Surrogate-model predictions

According to ML-predicted HSE06, P on Hf's site next to interstitial N in monoclinic HfO2 has a binding energy (positive if they attract) (P_Hf(-1) + N_i(-3) → P_Hf–N_i(-4)) of 0.73 eV.